| compound | symmetry | method | optical anisotropy Δn in the long-wavelength limit |
|---|---|---|---|
| WGeSeS3 | P-6m2 | ML-r2SCAN+rVV10 shifted to the HSE06 gap | 0.6 |
| Pb2IClF2 | P4mm | ML-r2SCAN shifted to the HSE06 gap + spin-orbit coupling | 0.17 |